K2U2TeBr6O24 in I4mm | ML-r2SCAN meta-GGA | electronic permittivity 3.10
amorphous B₀.₈Si₀.₂O₁.₃₇N₀.₁₅/GaAs gate stack | ML-r2SCAN with hybrid band edges (remark: a learned potential made the glass; this method failed a lab check) | electron barrier 4.07 eV
MgMnTe2 in P-4m2 | ML-r2SCAN+rVV10 | hole mass 1.44 m_e
scandium nickel silicide (Sc₆NiSi₂) in P-62m | ML-r2SCAN meta-GGA | plasma frequency 2.48 eV